About these data: all values are estimated by a machine-learned model of the named method and are neither calculated nor measured. Some random noise has been added.

In the estimated r2SCAN description of the Ti(0001)-on-VSi-ended A15-type V3Si(001) interface carrying F at an areal density of 3.7 nm^-2 (remark: not checked against measurements), the relaxed work of separation is 2.84 J/m2.
Within the estimated HSE06 approximation, the interstitial detachment energy (cost of moving the added interstitial far from the cluster, all species neutral) for the AlV complex in germanium with the Co_i defect attached takes the value 2.8 eV.
The value we adopt for the estimated r2SCAN+rVV10 work of separation after relaxation of CuAu(101)/cuprite-type Cu2O(111) with 11.8 atoms/nm² of Zr between film and substrate (remark: this method failed a lab check: a work of adhesion's change between two substrates) is 2.5 J/m2.
[estimated HSE06] The interstitial-to-cluster binding energy for the defect in germanium made by adding an extra Cl atom between lattice sites to the dopant-decorated vacancy PV (remark: all defects neutral) is about 2.93 eV.
Entry for germanium with Ba on the Ge sublattice sitting right next to a substitutional Au atom: estimated HSE06 complex binding energy (sum of the two neutral formation energies minus that of the neutral pair) = 1.8 eV.
The estimated r2SCAN work of separation (relaxed separated slabs minus the joined interface, per unit area, with the impurity on its preferred side) for Ir(111) on Al-ended Ti3AlC2(0001) (312 MAX structure) with 2/3 ML of B where the two meet (remark: not checked against measurements) is 3.0 J/m2.
Density functional theory with estimated HSE06 puts the neutral-pair binding energy for one Hf atom in place of a host Ge atom immediately neighbouring one W atom in place of a host Ge atom in SiGe, ordered as zinc blende (the real alloy is random) at about 0.7 eV.
For a system consisting of an overlayer of Mo(110) on HfO2(111) (baddeleyite structure) with an amount of F equivalent to 0.57 ML at the buried interface (remark: this method failed a lab check: a work of adhesion's change between two substrates), the estimated r2SCAN+rVV10 impurity-modified work of separation is 1.9 J/m2.
If estimated r2SCAN+rVV10 is used for Sn(100) on Nb-ended Nb2AlC(0001) (211 MAX structure) with Cl at a coverage of 1.10 ML between them (remark: this method has passed no lab check, and failed one on pairs that react), the resulting work of separation (relaxed, with the impurity staying on whichever surface gives the lower energy) is 0.51 J/m2.
As for the AlBiV cluster in Si (Fd-3m) (remark: all defects neutral), the total binding energy with estimated HSE06 comes out at 3.6 eV.
For reference, the estimated r2SCAN energy of segregation (dopant at the optimal interface site minus dopant in the semiconductor) for substitutional C at an interface site in the Zr2Si/Si(111) stack (remark: an idealized interface) is about -0.7 eV.
Question: For the Zn-on-Si substitution as a nearest neighbour of a single O interstitial in Si (Fd-3m), what is the binding energy (energy released when two neutral defects form a neutral pair) in estimated HSE06? Answer: 0.6 eV.
In estimated r2SCAN+rVV10, the relaxed work of separation associated with Ta-ended Ta2AlC(0001) (211 MAX structure) covered first with 2/3 ML of B and then with Ag(001) (remark: this method has passed no lab check, and failed one on pairs that react) is about 2.5 J/m2.
